SrVWO6 (Cc)
functional: ML-r²SCAN+U
electron band mass: 6.6 m_e

C5H8NO3PS (P21/c)
functional: ML-r²SCAN+rVV10
electron band mass: 5.3 m_e

Sr2TiMoO6 (C2/m)
functional: ML-r²SCAN+U
electron band mass: 0.77 m_e

RbPO3 (Pnma)
functional: ML-r²SCAN
electron band mass: 0.52 m_e

LaTlCrSbF8 (P21)
functional: ML-r²SCAN+U
electron band mass: 5.9 m_e

Cs4KTiWO3F9 (Pm)
functional: ML-r²SCAN
electron band mass: 23.9 m_e

ordered ZnGeAs0.5P1.5 (C2)
functional: ML-r²SCAN
electron band mass: 0.33 m_e

RbEuCl3 (I4/m)
functional: ML-r²SCAN+rVV10
electron band mass: 0.46 m_e

Hg5V3O12F (P63/m)
functional: ML-r²SCAN
electron band mass: 0.66 m_e

Ba2CaC6O6Ta6 (P-1)
functional: ML-r²SCAN
electron band mass: 0.71 m_e

RbCoO2 (I-42d)
functional: ML-r²SCAN+U
electron band mass: 5.7 m_e

Rb2P2Te (C2/c)
functional: ML-r²SCAN+rVV10
electron band mass: 0.81 m_e